1. LiVS3 (C2/c): ML-r2SCAN εs 15.6
2. Nd2Hf2O7 (Fd-3m): ML-r2SCAN εs 29.3
3. HgIn₂Te₂Se₂ (No. 1): ML-r2SCAN εs 14.0
4. CaBa9O10 (P-1): ML-r²SCAN+U, with HSE06's ε∞ εs 46.5